# Approximate values from a learned model

NiNb2O6 (P-1) by ML-r2SCAN+U -> estimated bandgap 3.1 eV
Ta<sub>7</sub>Ti<sub>6</sub>Pt<sub>2</sub>C<sub>5</sub> (#11) by ML-DFT (r2SCAN) -> estimated bandgap 0.0 eV
Ba<sub>8</sub>Zn<sub>2</sub>Ga (#12) by ML-DFT (r2SCAN) -> estimated bandgap 0.0 eV
HoTi<sub>3</sub>Sn (#147) by ML-DFT (r2SCAN) (remark: 4f levels left out) -> estimated bandgap 0.0 eV
Ga<sub>2</sub>Sn (#227) by ML-DFT (r2SCAN) -> estimated bandgap 0.0 eV
Mo<sub>2</sub>O<sub>5</sub> (#65) by ML-DFT (r2SCAN) -> estimated bandgap 0.0 eV
Bi<sub>4</sub>IrOsO<sub>10</sub> (#166) by ML-DFT (r2SCAN) -> estimated bandgap 0.0 eV
Sc<sub>3</sub>YZn<sub>2</sub>Sn<sub>3</sub> (#189) by ML-DFT (r2SCAN) -> estimated bandgap 0.0 eV
RhPtGe (#146) by ML-DFT (r2SCAN) -> estimated bandgap 0.0 eV
Ba5UTe4 (Cm) by ML-DFT (r2SCAN) -> estimated bandgap 0.0 eV
B<sub>4</sub>S<sub>7</sub>O<sub>8</sub> (#6) by ML-DFT (r2SCAN) -> estimated bandgap 1.9 eV
PrFeB<sub>4</sub> (#139) by ML-DFT (r2SCAN) (remark: 4f levels left out) -> estimated bandgap 0.0 eV
Zr<sub>2</sub>Ti<sub>4</sub>Si<sub>2</sub>Te<sub>9</sub> (#216) by ML-DFT (r2SCAN) -> estimated bandgap 0.0 eV
BaAgScS<sub>3</sub> (#63) by ML-DFT (r2SCAN) -> estimated bandgap 1.5 eV
Li<sub>2</sub>Mg<sub>3</sub>TiO<sub>6</sub> (#8) by ML-DFT (r2SCAN) -> estimated bandgap 3.6 eV
MgIn2Te2Se2 (C2) by ML-r2SCAN+rVV10 -> estimated bandgap 1.6 eV